Surrogate-model predictions

With ML-estimated hybrid DFT (HSE06), we obtain for migration of the tungsten interstitial in tetragonal SrTiO3 [I4/mcm] (3+ charge state) a migration barrier of 2.41 eV. Calculations on diffusion of the As_Ni-V_Ni complex in orthorhombic NiSi [Pnma] with estimated DFT (r2SCAN) yield a migration barrier of 2.33 eV. Calculations on diffusion of the Lu_In-V_In complex in bixbyite In2O3 [Ia-3] (3- charge state) with surrogate DFT (r2SCAN) yield a migration barrier of 2.52 eV. With surrogate DFT (r2SCAN), we obtain for diffusion of the Ga_Ag-V_Ag complex in fcc Ag [Fm-3m] a migration barrier of 0.58 eV. Calculations on migration of the cobalt interstitial in rhombohedral LiTaO3 [R3c] (neutral charge state) with surrogate hybrid DFT (HSE06) yield a migration barrier of 0.85 eV. With ML-predicted DFT (r2SCAN), we obtain for migration of the arsenic interstitial in rutile SnO2 [P42/mnm] (1- charge state) a migration barrier of 0.8 eV. With surrogate hybrid DFT (HSE06), we obtain for migration of the sulfur interstitial in zinc-blende GaAs [F-43m] (2- charge state) a migration barrier of 1.14 eV. With surrogate hybrid DFT (HSE06), we obtain for diffusion of the Be_B-V_B complex in zinc-blende BN [F-43m] (4- charge state) a migration barrier of 2.96 eV. With estimated DFT (r2SCAN), we obtain for migration of the carbon interstitial in β-Ga2O3 [C2/m] (2- charge state) a migration barrier of 1.48 eV. With estimated DFT (r2SCAN), we obtain for Sc migration by the interstitial mechanism in ZnS [F-43m] (zinc-blende, charge +3) a migration barrier of 1.39 eV. With surrogate hybrid DFT (HSE06), we obtain for migration of the germanium interstitial in wurtzite BeO [P63mc] (neutral charge state) a migration barrier of 0.98 eV. Calculations on diffusion of the I_Si-V_Si complex in 4H-SiC [P63mc] (2+ charge state) with surrogate hybrid DFT (HSE06) yield a migration barrier of 5.96 eV.